Predictions of a model fitted to DFT

CdZnTe₂(001)–Au₃In interface by ML-r2SCAN with HSE06 band edges (remark: this method failed a lab check) -> φBn 0.67 eV
ZrZn2 on AlGaAs2(001) by ML-r2SCAN with HSE06 band edges (remark: this method failed a lab check) -> φBn 0.79 eV
c-BN(110)–GdB₂ interface by ML-r2SCAN with HSE06 band edges (remark: this method failed a lab check; 4f levels left out) -> φBn 2.41 eV
GaN(0001̄)–Ta₃Sn interface by ML-r2SCAN with HSE06 band edges (remark: this method failed a lab check) -> φBn 0.94 eV
CdS(101̄0)–V₃Ge interface by ML-r2SCAN with HSE06 band edges (remark: this method failed a lab check) -> φBn 0.16 eV
GaN(0001)–Ru₂Si interface by ML-r2SCAN with HSE06 band edges (remark: this method failed a lab check) -> φBn 1.17 eV
Ge(111)–Au₂Ga interface by ML-r2SCAN with HSE06 band edges (remark: this method failed a lab check) -> φBn 0.71 eV
β-Ga₂O₃(001)–NbCr₂ interface by ML-r2SCAN with HSE06 band edges (remark: this method failed a lab check) -> φBn 0.15 eV